Surrogate-model predictions

{"compound": "CuAu(101) on Ga2O3(11−20) (corundum structure)", "method": "ML-r²SCAN+rVV10", "remark": "this method failed a lab check: a work of adhesion's change between two substrates", "work of separation W_sep [J m-2]": 1.34}
{"compound": "spinel ZnRh₂O₄(100) grown on defect chalcopyrite ZnAl₂Te₄(100)", "method": "ML-r²SCAN+rVV10", "work of separation W_sep [J m-2]": 1.68}